All values below are estimates from a machine-learned model of what the named method would give, not calculations or measurements. Some random noise has been added.

The value we adopt for the surrogate HSE06 binding energy for neutral defects (> 0 is attractive) of a complex of selenium on the oxygen site and a titanium interstitial defect in alpha-aluminum(III) oxide (R-3c) is about -0.4 eV.
Surrogate HSE06 predicts the E$_{bind}$ (energy cost of separating the pair) for neutral defects for a vacancy of O next to C on O's site in HfO2 (Pca21) to be 2.87 eV.
In this work, the E_bind (neutral defects, isolated defects minus complex) for a Sc_i-Te_O pair in disilicon dinitride oxide (Si2N2O) (Cmc21) at the surrogate HSE06 level is 0.0 eV.
Within the surrogate HSE06 approximation, the pairing energy for neutral defects (isolated defects minus complex) for C on Ge's site next to C on O's site in alpha-quartz GeO2 (P3121) takes the value about 2.2 eV.
Next is V_In–Cr_i in InGaZnO4 (P2/m, ordered alloy), where surrogate HSE06 puts the E_b (neutral defects, positive = bound) at 8.12 eV.
The surrogate HSE06 value of the complex binding energy (> 0 is attractive) for neutral pair from neutral constituents for the complex formed by a missing indium atom and bromine at the arsenic position in CuAu-I ordered In$_{0.5}$Ga$_{0.5}$As (P$\bar{4}$m2, tetragonal, an ordered alloy) is 2.3 eV.
This section concerns the Na–As complex (Na_i–As_O) in ordered Hf0.5Zr0.5O2 (Pc, no. 7, an ordered alloy), whose binding energy Eb for neutral pair from neutral constituents (energy released on pairing) in surrogate HSE06 is 2.8 eV.
The surrogate HSE06 complex binding energy (neutral defects, > 0 is attractive) for an interstitial Co atom adjacent to an interstitial Zn atom in tetragonal TiSrO₃ (I4/mcm) is 1.0 eV.
Modelling an interstitial zirconium atom neighboring an interstitial hafnium atom in ZnSe (zinc selenide) with surrogate HSE06, one finds that the binding energy (positive means attraction) for neutral pair from neutral constituents is about 1.17 eV.
For C on Ti's site next to interstitial Zr in anatase TiO2 (I41/amd), we find the surrogate HSE06 binding energy (positive if they attract) (between neutral defects) to be 2.47 eV.
Based on surrogate HSE06, the binding energy Eb (isolated defects minus complex) for neutral defects for interstitial Cl complexed with interstitial Ta in quartz-type GeO₂ is estimated at 4.29 eV.
Question: For Zr at a site normally held by Te directly beside the In_Te substitutional defect in monolayer MoTe2, what is the defect-pair binding energy (all species neutral, positive for attraction) in surrogate HSE06? Answer: about 1.0 eV.
